Estimates for ideal, clean interfaces

tetragonal Nb₃B₂(100) on a MgCu2-type HfMo₂(111) substrate
functional: ML-predicted r2SCAN+rVV10
work of separation: 5.12 J/m2